Surrogate-model predictions

ML-predicted r2SCAN+rVV10 gives NiSi₂(110) with a ZrRh₃(110) overlayer a W_sep of 4.5 J m-2.
ML-predicted r2SCAN+rVV10 predicts that SiC(110) (F4̄3m) with a RuO₂(110) overlayer (remark: this method failed a lab check: work of separation) has a W_sep of 3.4 J m-2.
ML-predicted r2SCAN+rVV10 gives Sr₂Nb₂O₇(010) with a LaRhO₃(001) overlayer a W_sep of 1.2 J m-2.
ML-predicted r2SCAN+rVV10 predicts that KMnF₃(100) with a VRh₃(100) overlayer (remark: this method failed a lab check: work of separation) has a W_sep of 1.7 J m-2.
ML-predicted r2SCAN+rVV10 gives SrCaGe(100) with a CoB(001) overlayer (remark: this method failed a lab check: work of separation) a W_sep of 2 J m-2.
ML-predicted r2SCAN+rVV10 predicts that Rb₂TeCl₆(110) with an Ag₂F(011̄1) overlayer (remark: this method failed a lab check: work of separation) has a W_sep of 0.3 J m-2.
ML-predicted r2SCAN+rVV10 gives Ag₂BaGeS₄(001) with an In(001) overlayer (remark: this method failed a lab check: work of separation) a W_sep of 0.7 J m-2.
ML-predicted r2SCAN+rVV10 predicts that TaO₂(100) with a Pd₂Si(0001) overlayer has a W_sep of 1.3 J m-2.